formula & symmetry & functional & highest electromechanical coupling constant K² (thickness mode) [%] \\
\hline
La3FeErS7 & P63 & ML-r2SCAN and HSE06 & 10.91 \\
Y5O6(BO3) & Cmc21 & ML-r2SCAN meta-GGA & 0.90 \\